Properties predicted by machine learning for possibly hypothetical materials (not first-principles results)

crystal & space group & case & functional & remark & result \\
\hline
Ba$_{4}$CoO$_{12}$Re$_{2}$ & R$\bar{3}$m & - & ML-r²SCAN+U & - & m* of holes parallel to the (001) plane 3 m_e \\
Cu$_{2}$Eu & Imma & - & ML-DFT-r2SCAN & - & reflectance at 550 nm 57 % \\
In$_{3}$K$_{2}$Ni$_{2}$Zr & Amm2 & - & ML-DFT-r2SCAN & - & imaginary part of the dielectric constant due to interband transitions at 0.5 eV 45 \\
BeO$_{2}$Zn (100) & Pna2$_{1}$ & from the bulk band edges & ML-DFT-r2SCAN & - & electron affinity 3.1 eV \\
RbCd(SCN)3 & P21/c & - & ML-r²SCAN + spin-orbit coupling & - & k-linear conduction-band spin-splitting coefficient 0.000 eV Å \\
C$_{9}$H$_{10}$AgBrN$_{6}$O$_{4}$ & P$\bar{1}$ & - & ML-r²SCAN+rVV10 & - & E$_{coh}$ 4.6 eV per atom \\
AgGe$_{2}$PtSr & Pm$\bar{3}$ & - & ML-DFT-r2SCAN & - & solar absorptivity of the opaque material 42 % \\
Ca$_{3}$Ga$_{3}$Ge$_{4}$Pd$_{3}$Si$_{2}$ & I$\bar{4}$m2 & - & ML-DFT-r2SCAN & - & real relative permittivity (n² − k²) at 633 nm 1 \\
glassy (SiO$_{2}$)$_{0.701}$(La$_{2}$O$_{3}$)$_{0.299}$ & - & - & ML-r²SCAN with HSE06's shift & a learned potential made the glass; this method failed a lab check & refractive index n at λ = 633 nm 1.79 \\
ZnSTe (Te content 75%)/CdMgSe (Cd content 75%) heterostructure, (110) orientation, at the in-plane lattice constant of Hg$_{0.25}$Cd$_{0.75}$Se & - & - & ML-HSE06 + spin-orbit coupling & - & estimated band gap E$_{g}$ of Cd$_{0.75}$Mg$_{0.25}$Se 1.8 eV \\
Ga$_{2}$MgSe$_{4}$ & I$\bar{4}$ & point defect V$_{\mathrm{Se}}$, under the most favorable growth conditions for the defect & ML-r²SCAN with HSE06 band edges & further charges may be stable & defect formation energy of the +2 charge state for E$_{F}$ at the valence band edge -0.3 eV \\
rhombohedral KLaTe$_{2}$(10$\bar{1}$4) covered by monoclinic HfS$_{3}$(001) & - & - & ML-r²SCAN+rVV10 & - & interfacial dipole energy 0.1 eV \\